Values estimated by a neural network (not simulated directly):

ML-r2SCAN with HSE06's shift run on amorphous SiBaON (32.1 at.% Si, 13.1 at.% Ba, 9.9 at.% O and 44.9 at.% N) (remark: a learned potential made the glass; this method failed a lab check) finished: predicted Eg (Tauc) = 3.84 eV
ML-r2SCAN with HSE06's shift run on amorphous tantalum titanium aluminum oxide (Ti/(Ta+Ti+Al) = 0.3, Al/(Ta+Ti+Al) = 0.12) (remark: a learned potential made the glass; this method failed a lab check) finished: predicted Eg (Tauc) = 4.37 eV
ML-r2SCAN with HSE06's shift run on amorphous phosphorus boron aluminum oxide (B/(P+B+Al) = 0.24, Al/(P+B+Al) = 0.08) (remark: a learned potential made the glass; this method failed a lab check) finished: predicted Eg (Tauc) = 7.64 eV
ML-r2SCAN with HSE06's shift run on amorphous Si68Mg23Al9 oxide (remark: a learned potential made the glass; this method failed a lab check) finished: predicted Eg (Tauc) = 6.42 eV
ML-r2SCAN with HSE06's shift run on amorphous Y70Zr30 oxynitride with 20% N (remark: a learned potential made the glass; this method failed a lab check) finished: predicted Eg (Tauc) = 3.64 eV
ML-r2SCAN with HSE06's shift run on amorphous Ge18Sb9Te73 (remark: a learned potential made the glass; this method failed a lab check) finished: predicted Eg (Tauc) = 0.56 eV
ML-r2SCAN with HSE06's shift run on amorphous Al45As36Te19 (remark: a learned potential made the glass; this method failed a lab check) finished: predicted Eg (Tauc) = 1.56 eV
ML-r2SCAN with HSE06's shift run on amorphous Ge/Sn-doped SiO2 (9 cation % Ge and 5 cation % Sn) (remark: a learned potential made the glass; this method failed a lab check) finished: predicted Eg (Tauc) = 5.77 eV
ML-r2SCAN with HSE06's shift run on amorphous silicon barium boron oxide (Ba/(Si+Ba+B) = 0.24, B/(Si+Ba+B) = 0.09) (remark: a learned potential made the glass; this method failed a lab check) finished: predicted Eg (Tauc) = 6.38 eV
ML-r2SCAN with HSE06's shift run on amorphous Al58Zr22La12Hf8 oxynitride with 33% N (remark: a learned potential made the glass; this method failed a lab check) finished: predicted Eg (Tauc) = 3.93 eV
ML-r2SCAN with HSE06's shift run on amorphous W43Hf32Ti25 oxide (remark: a learned potential made the glass; this method failed a lab check) finished: predicted Eg (Tauc) = 4.10 eV
ML-r2SCAN with HSE06's shift run on amorphous La96Ni4 oxide (remark: a learned potential made the glass; this method failed a lab check) finished: predicted Eg (Tauc) = 4.57 eV
ML-r2SCAN with HSE06's shift run on amorphous ScAlON (25.4 at.% Sc, 18.4 at.% Al, 37.7 at.% O and 18.6 at.% N) (remark: a learned potential made the glass; this method failed a lab check) finished: predicted Eg (Tauc) = 4.00 eV
ML-r2SCAN with HSE06's shift run on amorphous titanium aluminum oxide (Al/(Ti+Al) = 0.37) (remark: a learned potential made the glass; this method failed a lab check) finished: predicted Eg (Tauc) = 4.12 eV
ML-r2SCAN with HSE06's shift run on amorphous aluminum tantalum lanthanum oxide (Ta/(Al+Ta+La) = 0.38, La/(Al+Ta+La) = 0.22) (remark: a learned potential made the glass; this method failed a lab check) finished: predicted Eg (Tauc) = 5.07 eV
ML-r2SCAN with HSE06's shift run on amorphous SiLaHfON (19.5 at.% Si, 11.8 at.% La, 6.9 at.% Hf, 44.5 at.% O and 17.3 at.% N) (remark: a learned potential made the glass; this method failed a lab check) finished: predicted Eg (Tauc) = 4.42 eV
ML-r2SCAN with HSE06's shift run on amorphous HfAlSiON (16.1 at.% Hf, 12.6 at.% Al, 10.6 at.% Si, 37 at.% O and 23.6 at.% N) (remark: a learned potential made the glass; this method failed a lab check) finished: predicted Eg (Tauc) = 4.06 eV
ML-r2SCAN with HSE06's shift run on amorphous In68Mg22Hf7Fe3 oxide (remark: a learned potential made the glass; this method failed a lab check) finished: predicted Eg (Tauc) = 2.56 eV
ML-r2SCAN with HSE06's shift run on amorphous Sb-Te-As (24 at.% Te and 9 at.% As, balance Sb) (remark: a learned potential made the glass; this method failed a lab check) finished: predicted Eg (Tauc) = 0.27 eV
ML-r2SCAN with HSE06's shift run on amorphous Ge-Ga (32 at.% Ga, balance Ge) (remark: a learned potential made the glass; this method failed a lab check) finished: predicted Eg (Tauc) = 0.62 eV
ML-r2SCAN with HSE06's shift run on amorphous zirconium titanium bismuth oxide (Ti/(Zr+Ti+Bi) = 0.36, Bi/(Zr+Ti+Bi) = 0.23) (remark: a learned potential made the glass; this method failed a lab check) finished: predicted Eg (Tauc) = 3.91 eV
ML-r2SCAN with HSE06's shift run on amorphous GeNbON (21.6 at.% Ge, 15.7 at.% Nb, 23.2 at.% O and 39.5 at.% N) (remark: a learned potential made the glass; this method failed a lab check) finished: predicted Eg (Tauc) = 2.88 eV
ML-r2SCAN with HSE06's shift run on amorphous lead titanium lithium oxide (Ti/(Pb+Ti+Li) = 0.25, Li/(Pb+Ti+Li) = 0.24) (remark: a learned potential made the glass; this method failed a lab check) finished: predicted Eg (Tauc) = 3.20 eV
ML-r2SCAN with HSE06's shift run on amorphous tantalum calcium oxide (Ta0.82Ca0.18O2.23) (remark: a learned potential made the glass; this method failed a lab check) finished: predicted Eg (Tauc) = 4.73 eV
ML-r2SCAN with HSE06's shift run on amorphous AlGeON (33.8 at.% Al, 11.3 at.% Ge, 18.7 at.% O and 36.3 at.% N) (remark: a learned potential made the glass; this method failed a lab check) finished: predicted Eg (Tauc) = 3.77 eV
ML-r2SCAN with HSE06's shift run on amorphous Si44Cu42La14 oxide (remark: a learned potential made the glass; this method failed a lab check) finished: predicted Eg (Tauc) = 4.41 eV
ML-r2SCAN with HSE06's shift run on amorphous Se-Te-Ga-Ge (28 at.% Te, 27 at.% Ga and 13 at.% Ge, balance Se) (remark: a learned potential made the glass; this method failed a lab check) finished: predicted Eg (Tauc) = 1.05 eV
ML-r2SCAN with HSE06's shift run on amorphous Si50Mg44Al6 oxide (remark: a learned potential made the glass; this method failed a lab check) finished: predicted Eg (Tauc) = 5.91 eV
ML-r2SCAN with HSE06's shift run on amorphous Se57Sr43 oxide (remark: a learned potential made the glass; this method failed a lab check) finished: predicted Eg (Tauc) = 4.66 eV
ML-r2SCAN with HSE06's shift run on amorphous Si-Se-S (25 at.% Se and 24 at.% S, balance Si) (remark: a learned potential made the glass; this method failed a lab check) finished: predicted Eg (Tauc) = 2.06 eV
ML-r2SCAN with HSE06's shift run on amorphous ZnON (55.7 at.% Zn, 21.7 at.% O and 22.6 at.% N) (remark: a learned potential made the glass; this method failed a lab check) finished: predicted Eg (Tauc) = 1.81 eV
ML-r2SCAN with HSE06's shift run on amorphous Nb-Sc-Si-As (31 at.% Sc, 22 at.% Si and 8 at.% As, balance Nb) (remark: a learned potential made the glass; this method failed a lab check) finished: predicted Eg (Tauc) = 2.83 eV